BL MgCl2 by ML-r²SCAN+rVV10 (remark: this method failed a lab check) -> work of separation 0.168 J/m2
KSr2P (potassium strontium phosphide) in R-3m, no. 166 by ML-r2SCAN meta-GGA -> heat of formation -0.71 eV/atom